At the ML-r²SCAN+rVV10 level, the chromium(110)/ruthenium diboride-type ruthenium diboride (110) interface (remark: this method failed a lab check) shows a work of separation of 4.64 J/m².
According to ML-r²SCAN+rVV10, the lead(111)/CoO-terminated delafossite-type PtCoO2(01−11) interface (remark: this method failed a lab check) has a work of separation of 1.64 J/m².
According to ML-r²SCAN+rVV10, pentavanadium trisilicide (101) on a neodymium phosphate (001) substrate (remark: this method failed a lab check) has a work of separation of 1.33 J/m².
According to ML-DFT-r2SCAN, Tc2Zn3O7 [Cmc21] has a bulk modulus of 205 GPa.
According to ML-r²SCAN with hybrid band edges, a-Nb2Zr2O9 on top of 4H-SiC (remark: a learned potential made the glass; this method failed a lab check) has an electron barrier of -0.14 eV.
At the ML-DFT-r2SCAN level, C10H18O2 [P21] shows an electronic permittivity of 2.42.
At the ML-HSE06 + SOC level, MgS0.4375Te0.5625/In0.125Al0.4375Ga0.4375Sb on AlAs0.25Sb0.75(110) (remark: this method failed a lab check) shows a hole barrier from the first layer into the second of -1.77 eV.
At the ML-DFT-r2SCAN level, BeRbH3 [P21/c] shows a predicted band gap of 4.87 eV.
At the ML-r²SCAN+U level, the (10-12) surface plane of AlIn2MnO6 [P-6m2] shows a surface energy of 1.34 J/m2.
At the ML-r²SCAN+rVV10 level, Pd2AgAs [Fm-3m] shows a predicted band gap of 0.00 eV.
According to ML-r²SCAN+rVV10 with HSE06 band edges, Pb on the Zn site in ZnPbTe2 [Pna21] (in the growth that favours it most) (remark: further charges may be stable) has a formation energy with Fermi level in mid gap of 0.57 eV.
According to ML-DFT-HSE06, the (1-10) surface plane of Sr2P2S6·10H2O [P-1] (from the bulk band edges) has an ionization potential of 6.26 eV.
According to ML-DFT-r2SCAN, the (110) surface plane of Ga7Ag16SbB8Se32 [I-4] has a surface energy of 0.26 J/m2.
At the ML model of the study of a defect (r²SCAN+rVV10, against HSE06's band edges) level, Ag on Zn's site in Cd3ZnS4 [I-42m] (remark: further charges may be stable) shows a defect's formation energy in mid-gap, under the growth that favours it of 0.61 eV.
According to ML-DFT-r2SCAN, SrHfAlSn2 [I-4m2] has a plasma frequency of 3.20 eV.
According to ML-DFT-r2SCAN, alpha-magnesium antimonide has an electronic permittivity by r2SCAN of 11.6.
According to ML-r²SCAN+rVV10, PuBrCl2 [Cmmm] has a predicted band gap of 0.76 eV.
According to ML-RPBE, the (110) surface plane of SnAl2Se [I-42d] has an adsorption energy of O by RPBE of -1.05 eV.
According to ML-DFT-r2SCAN, amorphous Ti68Ni18Hf14 (remark: a learned potential made the glass; the modulus is about 15% above a fully relaxed glass's) has a Young's modulus of 90 GPa.
According to ML-r²SCAN+rVV10 with HSE06 band edges, interstitial S in CsRb2Ga3Te3Se2S [C2/c] (remark: further charges may be stable) has a transition level above valence band (+1/0) of 0.21 eV.
According to ML-r²SCAN+rVV10 with HSE06 band edges, Si on the As site in SbAs3Se6 [P21/m] (in the growth that favours it most) (remark: further charges may be stable) has a formation energy with Fermi level in mid gap of 0.77 eV.
According to ML-DFT-r2SCAN, Ag16S7 [I-43m] (at 300 K) has an isotopically pure lattice thermal conductivity of 0.33 W/(m K).
At the ML-DD-RSH-CAM level, a P monovacancy in cadmium germanium phosphide [I-42d] (remark: further charges may be stable) shows a transition level above valence band (+1/0) of 0.50 eV.
According to ML-r²SCAN+U+rVV10, the (010) surface plane of PuNa2Br2Cl4 [C2/m] has an ionization potential of 7.22 eV.